Approximate values from a learned model for real and hypothetical materials (not calculations):

At the ML-r2SCAN+rVV10 level, 1L PtS$_{2}$ in contact with TiTe$_{2}$ shows an unrelaxed work of adhesion of 0.27 J/m2. At the ML-r²SCAN level, SnZr$_{4}$Mg$_{3}$O$_{13}$ [#121] (T = 300 K) shows a lattice thermal conductivity without isotope scattering of 3.3 W m⁻¹ K⁻¹. At the ML-r2SCAN+rVV10 level, a cubic TlCl(110)/orthorhombic InS(010) junction, fit 2 (remark: this method failed a lab check) shows a W$_{sep}$ of 0.48 J/m2. At the ML-r²SCAN level, the neutral point defect V$_\text{Hf}$ in Pd$_{2}$Ga$_{22}$ScHf$_{7}$ [#13] (Hf-rich chemical potentials) shows a defect formation energy of 2.02 eV. At the ML-r2SCAN+rVV10 with HSE06 band edges level, Al(001)/LaPO$_{4}$(010) shows an n-type barrier height of 2.94 eV. According to ML-HSE06, AgNa$_{2}$RbO$_{2}$ [#139] has an estimated band gap of 3.13 eV. At the ML-r2SCAN+rVV10 level, AgMg(110)/B-terminated W$_{2}$B(001) (remark: this method failed a lab check) shows a W$_{sep}$ of 2.50 J/m2. According to ML-r²SCAN, the (21-30) surface of Sc3PtIn3Ge2 [P-62m] has an E$_{vac}$ − E$_{F}$ of 3.87 eV.